1. Fe7Co2 in P-3m1, (11-20) surface: ML-r²SCAN adsorption energy of COOH by r2SCAN -1.67 eV